orthorhombic WIrGa (space group Pnma, #62), single Ga ↔ Ir site swap, charge: 0 / ML-r2SCAN / energy to exchange two nearby atoms 1.44 eV
amorphous Co₆₃B₁₇Ni₂₀ alloy / ML-r2SCAN (remark: a learned potential made the glass; the modulus is about 15% above a fully relaxed glass's) / Young's modulus 161 GPa
tetragonal NaLi₃ZnO₃ (space group I4/mcm, #140), temperature: 300 / ML-r2SCAN / mean lattice thermal conductivity with one isotope of each element at 300 K by the Boltzmann equation in r2SCAN 3.4 W/(m K)
In0.1875Al0.8125Sb/In0.375Ga0.625As0.9375P0.0625 on GaSb(001) / ML-HSE06 with spin–orbit coupling (remark: this method failed a lab check) / electron barrier from the first layer into the second -1.28 eV